SnTlCsGeCl₆ in R3̄ by ML-r2SCAN and r2SCAN+rVV10 => refractive index n 2.03
vacancy-ordered double perovskite cesium platinum iodide by ML-r2SCAN and r2SCAN+rVV10 => refractive index n 2.29
magnesium molybdate (MgMoO₄) in Cmcm by ML-r2SCAN => refractive index n 1.81
TiFe₃Sm₃BaO₁₂ in R3 by ML-r2SCAN+U and HSE06 => refractive index n 2.27
GaIn₂Cu₃O₆ in P6₃/mcm by ML-r2SCAN+U and HSE06 => refractive index n 2.12
LaB₂O₄Br in P1̄ by ML-HSE06 => refractive index n 1.80
SnCs₂As₂ in Ibam by ML-r2SCAN and r2SCAN+rVV10 => refractive index n 2.42
GaCd₂NaTe₄ in Pmn2₁ by ML-r2SCAN, of the electrons alone, at long wavelengths => refractive index n 2.56